| Compound | Space group | System | Functional | Remark | Result |
|---|---|---|---|---|---|
| 49.2GeO$_{2}$·27.2ZnO·18.8SiO$_{2}$·4.7In$_{2}$O$_{3}$ glass | - | - | ML-r2SCAN | a learned potential made the glass | static dielectric constant 8.5 |
| Ra$_{2}$Ga$_{8}$Sb$_{2}$O$_{17}$ | P-1, #2 | oxygen-on-radium antisite | ML-r2SCAN with HSE06 band edges | further charges may be stable | transition level above valence band (0/-1) 1.75 eV |
| RbCaBrCl$_{4}$ | Pna2$_{1}$, #33 | - | ML-HSEsol | - | predicted band gap 3.73 eV |
| (10-1) TmV$_{3}$O$_{9}$ surface | C2/c, #15 | from the bulk band edges | ML-HSE06 | 4f levels left out | ionization potential 9.88 eV |
| Sn(100) on YF3(010) (β-YF3 structure) | - | - | ML-r2SCAN+rVV10 | this method failed a lab check | work of separation 0.28 J/m² |
| ScZr2MoTlC3 | P63mc | (0001) surface | ML-r2SCAN | - | surface energy 1.54 J/m² |
| BaSrSi3O8 | P21/c | - | ML-r2SCAN | - | static dielectric constant 8.1 |
| amorphous Sn74Mg26 oxide | - | - | ML-r2SCAN+rVV10 | a learned potential made the glass | formation energy -1.99 eV/atom |